None of the values below was calculated or measured; each is a machine-learned estimate of what the named method would yield. Some random noise has been added.

Note that the surrogate HSE06 pairing energy (> 0 is attractive) for neutral defects for an Ag–Zn defect pair (Ag_i–Zn_i) in ZnTe is about 0.57 eV.
For a single O interstitial at the TaB$_{2}$ (AlB2 type)/Si(110) interface (remark: an idealized interface), the interfacial segregation energy expected from surrogate r2SCAN is about -0.23 eV.
The work of separation (relaxed separated slabs minus the joined interface, per unit area, with the impurity on its preferred side) obtained with surrogate r2SCAN+rVV10 for the Cu(111)/Sr-terminated SrMoO$_{3}$(001) (cubic perovskite type) boundary decorated with 0.40 ML of Al (remark: this method has passed no lab check, and failed one on pairs that react) is 2.25 J m-2.
In the surrogate r2SCAN description of a layer of Cu(111) on a substrate of TiO$_{2}$(110) (rutile structure) with a sheet density of 3.9e14 B atoms per cm² sandwiched between them (remark: not checked against measurements), the interfacial work of separation (both surfaces relaxed, impurity retained by the one that binds it more strongly) is 1.2 J m-2.
Modelling the SbC2V cluster in α-germanium (remark: all defects neutral) with surrogate HSE06, one finds that the cumulative binding energy is 1.7 eV.
What does surrogate HSE06 give for the binding energy of the complex (positive if bound) for neutral pair from neutral constituents of a complex of a Nb substitutional on Ge and a N substitutional on Si in zinc-blende Si0.5Ge0.5 (F-43m, #216, ordered alloy phase)? 2.4 eV.
Q: What is the surrogate r2SCAN relaxed separation work (lower of the values for leaving the impurity on the film or on the substrate) for the interface between Pd(111) and ZnWO$_{4}$(010) (wolframite type) containing F at a coverage of 0.15 ML (remark: not checked against measurements)? A: 0.6 J m-2.
In this work, the E_bind (neutral defects, positive if bound) for C on O's site next to Sc on Cu's site in Cu2O (Pn-3m) at the surrogate HSE06 level is 1.38 eV.
For Taᵢ–Scᵢ in monoclinic hafnia, we find the surrogate HSE06 binding energy (positive if they attract) (between neutral defects) to be -0.7 eV.
With exchange and correlation described by surrogate r2SCAN, the segregation energy (final minus initial energy as the dopant leaves the semiconductor interior for the best interface site) for substitutional Bi on the Si site in the interfacial region of a-Al$_{2}$Mg$_{2}$O$_{5}$/Si(001) (remark: an idealized interface; a learned potential made the glass) is -0.32 eV.
Checked the surrogate HSE06 E$_{b}$ (energy released on pairing) for neutral defects for the Fe$_\text{i}$-Sc$_\text{i}$ complex in diamond cubic Si and got about 1.4 eV.
The surrogate r2SCAN number for the dopant segregation energy of the AuZn (relaxed from COD 1510322)/Si(110) interface with an extra Au atom between lattice sites (remark: an idealized interface) is -2.1 eV.
For a film of Ni(001) on SrO(001) (rock salt type) with 5.7 Cl atoms per square nanometre at the interface (remark: this method failed a lab check: a work of adhesion's change between two substrates), the relaxed separation work expected from surrogate r2SCAN+rVV10 is 0.61 J m-2.
The value we adopt for the surrogate r2SCAN minimum segregation energy (interface minus semiconductor interior, at the most favourable site) of Te occupying one Si site placed at the NbIr-on-Si(001) interface (remark: an idealized interface) is -2.2 eV.
Going by surrogate r2SCAN+rVV10, the separation energy per unit area (after relaxation, impurity kept on the side that minimizes the energy) for the La(111)/HfC(001) (rock salt type) interface after the addition of Ti at 1.71 monolayer coverage (remark: this method has passed no lab check, and failed one on pairs that react) should be 2.7 J m-2.
For an extra Ru atom between lattice sites at the interface of Ge(001) with an overlayer of Y$_{3}$Si$_{5}$ (remark: an idealized interface), the interface segregation energy (lowest-energy interface site minus semiconductor bulk site) expected from surrogate r2SCAN is about -4.0 eV.
[surrogate r2SCAN] The segregation energy (dopant energy at the best interface site minus that inside the semiconductor) for an interstitial Ag atom at the interface of Si(110) with an overlayer of CaGe (CrB type) (remark: an idealized interface) is -2.6 eV.
